# A fitted model's guesses

compound & symmetry & case & method & remark & transition level ε(0/−) measured from the VBM [eV] \\
\hline
cubic Al$_4$SbAs$_3$ & P-43m, cubic & substitutional C impurity at the Sb site (C$_{\mathrm{Sb}}$) & ML-DD-RSH-CAM & further charges may be stable & 0.07 \\